Surrogate-model predictions

At the ML-HSE06 level, a single N interstitial and the Zr vacancy side by side in HfZrO4 [Pc] (an ordered alloy) (remark: shallow levels aren't counted) shows a E(-3/-5) − E_VBM of 3.84 eV.
At the ML-predicted HSE06 level, a Cl atom occupying a S site next to Si at a Mo site in molybdenite (MoS2) [P63/mmc] (remark: shallow levels aren't counted) shows a ε(0/-1) referenced to the valence band edge of 0.26 eV.
At the surrogate HSE06 level, the nearest-neighbour pair of the Zn-on-Ge substitution and Sn at a site normally held by Ge in germanium (remark: shallow levels aren't counted) shows a -1/-2 ionization level above the VBM of 0.18 eV.
At the estimated HSE06 level, a complex of substitutional Al on the Si site and substitutional Te on the O site at nearest-neighbour separation in alpha-quartz SiO2 [P3221] (remark: shallow levels aren't counted) shows a E(+3/+1) − E_VBM of 1.04 eV.
According to ML-estimated HSE06, Ge on the In sublattice and Ca at a site normally held by In on neighbouring sites in bixbyite In2O3 [Ia-3] (remark: shallow levels aren't counted) has a +1/0 level relative to the VBM of 0.47 eV.
According to surrogate HSE06, a complex of substitutional Si on the La sublattice and interstitial Ni in hexagonal La2O3 [P-3m1] (remark: shallow levels aren't counted) has a transition level above valence band (+4/+3) of 0.83 eV.
At the surrogate HSE06 level, a complex of Sb on the In site and a Si atom occupying an In site in In0.5Ga0.5As, with In and Ga in alternate (001) planes (the real alloy is mostly random) (remark: shallow levels aren't counted) shows a transition level above valence band (+3/+1) of 0.56 eV.
At the ML-HSE06 level, Ge on Sr's site next to interstitial H in tetragonal SrTiO3 [I4/mcm] (remark: shallow levels aren't counted) shows a +1/-1 ionization level above the VBM of 3.21 eV.
At the surrogate HSE06 level, C on Al's site next to interstitial vanadium (V, which isn't a vacancy) in α-Al2O3 [R-3c] (remark: shallow levels aren't counted) shows a charge-state transition level (1+/0) referenced to the VBM of 4.33 eV.
At the ML-HSE06 level, Si in place of one O atom beside a Ca_Hf substitution in m-HfO2 (remark: shallow levels aren't counted) shows a 0/-2 level, VBM-referenced of 3.53 eV.
According to surrogate HSE06, one C atom in an interstitial position and an extra Cr atom between lattice sites side by side in rock-salt MgO (remark: shallow levels aren't counted) has an energy of the +5/+4 transition above the valence band top of 0.89 eV.
According to surrogate HSE06, a single Cr interstitial adjacent to C at a site normally held by Ga in zinc-blende GaSb (remark: shallow levels aren't counted) has a location of ε(0/-1) above the valence band edge of 0.57 eV.
At the ML-HSE06 level, the 1NN complex of a single Ga atom replacing Al with a single P atom replacing N in wurtzite AlN (remark: shallow levels aren't counted) shows a +3/+2 charge-state transition energy above the VBM of 0.25 eV.
At the ML-predicted HSE06 level, an extra, interstitial C atom paired with a F interstitial in beta-Ga2O3 (remark: shallow levels aren't counted) shows a 0/-1 level, VBM-referenced of 3.71 eV.
At the ML-predicted HSE06 level, interstitial Na beside interstitial Co in diamond cubic Si (remark: shallow levels aren't counted) shows a location of ε(+1/0) above the valence band edge of 1.02 eV.
According to ML-estimated HSE06, a complex of an Ag_Zn substitution and antimony on the zinc site in wurtzite ZnO (remark: shallow levels aren't counted) has a thermodynamic charge transition level (+1/0) from the valence band of 2.12 eV.
At the ML-HSE06 level, a complex of Zr on the Ga sublattice and the Na-on-Ga substitution at nearest-neighbour separation in zinc-blende GaAs [F-43m] (remark: shallow levels aren't counted) shows a transition level above valence band (0/-1) of 0.07 eV.
At the surrogate HSE06 level, a single Al atom replacing B adjacent to C substituting for B in cubic BAs [F-43m] (remark: shallow levels aren't counted) shows a 0/-1 thermodynamic level (from VBM) of 1.6 eV.
According to estimated HSE06, Y on Cu's site next to interstitial C in cuprite Cu2O (remark: shallow levels aren't counted) has a +2/+1 level relative to the VBM of 0.44 eV.
According to ML-HSE06, the Br_Si-V_Si complex in 3C-SiC [F-43m] (remark: shallow levels aren't counted) has a +2/+1 level relative to the VBM of 1.06 eV.
At the estimated HSE06 level, a complex of a Cu atom at an interstitial site and a Cu_i interstitial in monoclinic ZrO2 (remark: shallow levels aren't counted) shows a ε(+3/+2) − E_V of 2.18 eV.
According to ML-HSE06, Na on Ga's site next to interstitial F in wurtzite GaN [P63mc] (remark: shallow levels aren't counted) has a -2/-3 thermodynamic level (from VBM) of 2.14 eV.
According to ML-HSE06, the Be_Sn-La_Sn complex in rutile SnO2 (remark: shallow levels aren't counted) has a transition level above valence band (-2/-3) of 2.31 eV.
At the ML-predicted HSE06 level, Fe on the Al sublattice next to Mg substituting for Al in zinc-blende AlAs (remark: shallow levels aren't counted) shows a transition level above valence band (-1/-2) of 1.41 eV.